Formula & Symmetry & Method & Total (electronic + ionic) dielectric constant \\
\hline
ordered ZnSnAs1.5P0.5 & C2 & ML-DFT (r2SCAN) & 15.1 \\
Zn2AlPN4 & I-4 & ML-DFT (r2SCAN) & 9.5 \\
Ba3Na2Ta6Ag4O21 & P2_1 & ML-DFT (r2SCAN) & 69 \\
LiSrGdSe3 & C2/m & ML-r²SCAN and r²SCAN+rVV10 & 14.8 \\
Na3CeSb2 & P-3m1 & ML-r²SCAN and HSE06 & 21.7 \\
ordered Ga0.75Al0.25P & I-42m & ML-DFT (r2SCAN) & 10.9 \\
K3CaHg2F9 & Cc & ML-DFT (r2SCAN) & 9.7 \\
SrLaAlO4 & P-1 & ML-DFT (r2SCAN) & 16.9 \\
Na3Li2Cu3Te4O12 & P-62m & ML-r²SCAN+U & 10.8 \\
ordered BaSi0.25Sn0.75O3 & Im-3m & ML-r²SCAN+U and HSE06 & 21.7 \\
Al4GeO8 & C2/m & ML-hybrid DFT (HSE06) & 8.2 \\
Rb3Sb & P6_3/mmc & ML-r²SCAN and r²SCAN+rVV10 & 11.3 \\
Ba2CaIn2O6 & I4/mmm & ML-DFT (r2SCAN) & 21.8 \\
LaGdZr2Ta3O15 & C2/c & ML-DFT (r2SCAN) & 29.5 \\
K4SrNb2GeO10 & C2/c & ML-r²SCAN+U+rVV10 and HSE06 & 17.1 \\
TbTaO4 & P2/c & ML-DFT (r2SCAN) & 15.6 \\